According to ML-r²SCAN+rVV10 with HSE06 band edges, a PbF4(001) (I4/mmm)/BaO(100) (Fm-3m) junction has a VBM of the film relative to the substrate of -3.09 eV.